These notes report only estimates from a machine-learned model of what the named methods would give, not calculations or measurements. Some random noise has been added.

The surrogate r2SCAN+rVV10 functional places the film-substrate work of separation (including relaxation, with the impurity remaining on the surface where it is more stable) for Cd(0001) on LiNbO3(11-20) (lithium niobate structure) with 3.7 atoms/nm² of B where the two meet (remark: this method failed a lab check: a work of adhesion's change between two substrates) at 0.3 J/m².
The surrogate r2SCAN+rVV10 functional places the relaxed work of separation (impurity left on the energetically preferred surface) for a layer of Co(0001) on a substrate of Pt-ended PtCoO2(0001) (delafossite structure) with B impurities at 8.3e14 cm⁻² sandwiched between them (remark: this method has passed no lab check, and failed one on pairs that react) at 5.79 J/m².
When an overlayer of Rh(111) on rhombohedral perovskite-type LaAlO3(10-14) with 0.40 ML of Mg at the buried interface (remark: this method failed a lab check: a work of adhesion's change between two substrates) is treated with surrogate r2SCAN+rVV10, the relaxed film-substrate work of separation is 1.49 J/m2.
The surrogate r2SCAN data give the work of separation after relaxation for Ca(001)/β-gallia-type Ga2O3(100) with an amount of H equivalent to 1.50 ML between film and substrate (remark: not checked against measurements) as 0.79 J/m2.
Question: For the Pd(001)/rutile-type SnO2(101) stack with 8.6e14 H atoms per square centimetre between the layers (remark: not checked against measurements), what is the work of adhesion (energy per area to part the interface into relaxed surfaces, leaving the impurity where the energy is lower) in surrogate r2SCAN? Answer: 1.1 J/m².
Method: surrogate r2SCAN; property: work of adhesion (energy per area to part the interface into relaxed surfaces, leaving the impurity where the energy is lower); structure: Mg(0001) on Ti-ended 211 MAX-type Ti2AlN(0001) with 8.1 atoms/nm² of B between them (remark: not checked against measurements); value: 2.7 J/m2.
For the separation energy per unit area (after relaxation, impurity kept on the side that minimizes the energy) of the TiN(001)/Al-ended Ti2AlC(0001) (211 MAX structure) interface after the addition of a sheet density of 1.1e15 S atoms per cm² (remark: not checked against measurements), surrogate r2SCAN yields 0.61 J/m2.
Within the surrogate r2SCAN approximation, the work of separation after relaxation for RuAl(110) on rhenium diboride-type ReB2(10-10) with 13.0 atoms/nm² of Ti between them (remark: not checked against measurements) takes the value 4.76 J/m2.
For a system consisting of Sn(100) on HfO2(001) (baddeleyite structure) with H at a dose of 9.5e14 cm^-2 between them (remark: this method failed a lab check: a work of adhesion's change between two substrates), the surrogate r2SCAN+rVV10 interfacial work of separation (both surfaces relaxed, impurity retained by the one that binds it more strongly) is 0.4 J/m².
Question: For Co-ended CoSi(111) (FeSi structure) covered first with H at an areal density of 4.5 nm^-2 and then with Fe(110) (remark: not checked against measurements), what is the work of separation (relaxed separated slabs minus the joined interface, per unit area, with the impurity on its preferred side) in surrogate r2SCAN? Answer: 4.2 J/m².
Method: surrogate r2SCAN+rVV10; property: relaxed work of adhesion; structure: the Rh(001)/monazite-type LaPO4(010) stack with 3.5e14 atoms/cm² of S between the layers (remark: this method failed a lab check: a work of adhesion's change between two substrates); value: 0.5 J/m2.
Surrogate r2SCAN+rVV10 predicts the relaxed work of separation (impurity left on the energetically preferred surface) for Cu(001)/W5Si3-type W5Si3(101) with 7.7e14 atoms/cm² of Cl between film and substrate (remark: this method has passed no lab check, and failed one on pairs that react) to be 1.07 J/m².
For the interface between Al3Sc(111) and IrO2(100) (rutile structure) containing 5.7 atoms of N per square nanometre (remark: this method has passed no lab check, and failed one on pairs that react), surrogate r2SCAN+rVV10 gives the film-substrate work of separation (including relaxation, with the impurity remaining on the surface where it is more stable) as about 5.3 J/m².
Property: work of adhesion (energy per area to part the interface into relaxed surfaces, leaving the impurity where the energy is lower); system: Sn(100) deposited over O at a dose of 1.1e15 cm^-2 on rock salt-type ZrN(001) (remark: this method has passed no lab check, and failed one on pairs that react); surrogate r2SCAN+rVV10 value: about 0.6 J/m².
